Estimated by a model fitted to DFT

GeO2(101) (rutile type) with a Re(0001) overlayer
functional: ML-predicted r2SCAN+rVV10
remark: this method failed a lab check: a work of adhesion's change between two substrates
work of separation: 2.2 J m-2

P21/m TaS3(10-2) on Pnma SrIn2O4(001)
functional: ML-predicted r2SCAN+rVV10
remark: this method failed a lab check: work of separation
work of separation: 0.8 J m-2

Fm-3m AgBr(100) on P63/mmc Na3P(0001)
functional: ML-predicted r2SCAN+rVV10
work of separation: 1.14 J m-2

cubic LaPd3(111) covered by orthorhombic W2C(101)
functional: ML-predicted r2SCAN+rVV10
work of separation: 3.07 J m-2